ML-r²SCAN with HSE06 band edges predicts that the H interstitial (Hᵢ) in triclinic Ca₁₆HfGe₁₅O₄₈ (space group P-1, triclinic) (in the growth environment that most promotes this defect) (remark: further charges may be stable) has a formation energy with Fermi level in mid gap of 0.50 eV.